Estimates, from a fitted model

For each compound: ML-estimated lattice thermal conductivity [W/mK]; ML-estimated volume per atom V₀ [Å³]; ML-estimated melting temperature [K]; ML-estimated Young's modulus [GPa]; ML-estimated bulk modulus [GPa]
LiTbAs | 4.49 19.86 1825 110 69
MgZr(NiIn)2 | 3.87 17.54 1294 130 110
KCaAs | 1.97 32.0 1387 35 29
Sc0.009La0.891Fe4Sb12 | 1.49 22.4 1221 140 90
NTe | 3.34 19.72 636 41 24
Ca3AsNb3 | 4.08 24.1 1417 80 68
Yb0.8648Ca0.0752Fe4Sb12.07 | 1.21 22.2 1143 130 90
InSbTe3 | 0.491 31.4 804 36 33